Estimated by a model fitted to DFT

baddeleyite (ZrO2), Fe on Zr's site next to Ta on Zr's site; surrogate HSE06; energy released by the reaction Fe_Zr(-1) + Ta_Zr(+1) → Fe_Zr–Ta_Zr(0) 0.26 eV
hafnon, HfSiO4, Cl on O's site next to S on O's site; ML-estimated HSE06; fixed-charge binding energy for Cl_O(+1) + S_O(0) → Cl_O–S_O(+1) 0.33 eV
β-Si3N4 (space group P63/m), Hf on Si's site next to S on N's site; ML-HSE06; binding energy at E_F = the valence band's top 0.1 eV
monoclinic HfO2, Fe substituting for Hf beside B on the Hf site; ML-HSE06 (remark: shallow levels aren't counted); transition level below conduction band (+2/+1) 5.33 eV
cuprite Cu2O, complex of a Cl atom occupying an O site and a Hf atom occupying a Cu site; ML-predicted HSE06; binding energy (positive if they attract) (Cl_O(+1) + Hf_Cu(+1) → Cl_O–Hf_Cu(+2)) -0.58 eV
diamond, As substituting for C next to a Li interstitial; ML-predicted HSE06 (remark: shallow levels aren't counted); (+2/+1) level measured from the valence band maximum 2.56 eV
bixbyite In2O3 (space group Ia-3), vacancy of In next to interstitial Cu; ML-HSE06 (remark: shallow levels aren't counted); thermodynamic charge transition level (0/-1) from the valence band 1.84 eV
Hf0.5Zr0.5O2 in hafnia's polar orthorhombic form, with Hf and Zr in alternate (001) planes, Re on Hf's site next to Sr on Hf's site; estimated HSE06; charge-conserving binding energy for Re_Hf(+3) + Sr_Hf(-1) → Re_Hf–Sr_Hf(+2) 0.78 eV
cubic Y2O3 (space group Ia-3), Ca_Y-Sc_Y complex; ML-HSE06; neutral binding energy 0.32 eV
zinc-blende ZnSe, nearest-neighbour configuration of one Na atom in an interstitial position and the K_i defect; estimated HSE06; binding energy (Fermi level at the conduction band's bottom) -0.2 eV
beta-Ga2O3 (space group C2/m), substitutional manganese on the gallium sublattice paired with a carbon interstitial; surrogate HSE06; complex binding energy, Mn_Ga(-1) + C_i(+1) → Mn_Ga–C_i(0) 0.85 eV
quartz-type GeO2, Nb(i) with charge +5; ML-estimated HSE06; migration energy 1.36 eV
La2O3 (space group P-3m1), interstitial tantalum diffusion, hexagonal, charge +5; surrogate HSE06; energy barrier for diffusion (excluding formation) 1.88 eV
wurtzite GaN, complex of a Cu_Ga substitution and an extra, interstitial Li atom; ML-HSE06; neutral-state association energy 3.39 eV
MgO (space group Fm-3m), Cd_Mg-K_i complex; ML-predicted HSE06; binding energy (positive if they attract) (Cd_Mg(-1) + K_i(+1) → Cd_Mg–K_i(0)) 0.67 eV
4H-SiC, zinc substituting for silicon next to a chromium atom at an interstitial site; ML-HSE06; defect-pair binding energy for Zn_Si(-1) + Cr_i(+2) → Zn_Si–Cr_i(+1) 2.15 eV
Nb, Sr on the Nb site paired with a Nb vacancy, bcc; ML-r2SCAN; kinetic barrier to long-range diffusion 1.32 eV
SiO2, interstitial N atoms in charge state 0, α-quartz; estimated r2SCAN; migration barrier 1.36 eV
AlN, Sb atom at an interstitial site in the +3 charge state, wurtzite; ML-estimated r2SCAN; migration enthalpy 2.03 eV
zircon, ZrSiO4, nearest-neighbour configuration of La occupying one Zr site and a single Te atom replacing O; ML-predicted HSE06; binding energy (Fermi level at mid-gap) 0.29 eV
WSe2, interstitially diffusing P in charge state +1, bulk 2H; surrogate r2SCAN; diffusion barrier 1.13 eV
α-SnO, V_Sn-Li_i complex; ML-HSE06; complex binding energy for total charge -1 1.48 eV
zinc-blende InP (space group F-43m), nearest-neighbour pair of C on the P sublattice and substitutional Nb on the In site; ML-estimated HSE06 (remark: shallow levels aren't counted); location of ε(+1/0) above the valence band edge 1.12 eV
zinc-blende CdTe, nearest-neighbor pair of a phosphorus atom occupying a tellurium site and a Nb_Cd substitution; estimated HSE06; binding energy (positive if they attract) (Fermi level at the valence band's top) 0.26 eV
rhombohedral LaAlO3, nearest-neighbor pair of an O interstitial and the Al vacancy; ML-HSE06; binding energy of the complex formed via v_Al(-3) + O_i(-2) → v_Al–O_i(-5) -0.46 eV
rutile SnO2, C on Sn's site next to interstitial F; surrogate HSE06; binding energy associated with C_Sn(0) + F_i(0) → C_Sn–F_i(0) 1.29 eV
zinc-blende AlAs (space group F-43m), F on As's site next to interstitial Mn; ML-HSE06; binding energy (Fermi level at mid-gap) 1.14 eV
alpha-Al2O3 (space group R-3c), B substituting for Al immediately neighbouring the V_O defect; ML-HSE06 (remark: shallow levels aren't counted); +2/+1 ionization level above the VBM 4.08 eV
diamond-cubic Ge, complex of a nitrogen atom occupying a germanium site and zinc substituting for germanium; surrogate HSE06; binding energy when E_F lies at the conduction band's bottom 0.6 eV
InGaZnO4 (space group P2/m), Zn at a site normally held by Ga adjacent to Zn at a site normally held by In, an ordered alloy; ML-predicted HSE06 (remark: shallow levels aren't counted); thermodynamic -1/-2 level above the valence band 1.11 eV
GaAs (gallium arsenide), defect pair of a substitutional Na impurity at the Ga site and a vanadium interstitial defect; ML-HSE06; association energy for Na$_{Ga}$′′ + vanadium$_{i}^{••}$ -> (Na$_{Ga}$–vanadium$_{i}$)$^{×}$ (energy released on pairing) 1.59 eV
Al, substitutional Ni on the Al sublattice diffusing with a Al vacancy, fcc; ML-estimated r2SCAN; migration barrier 0.93 eV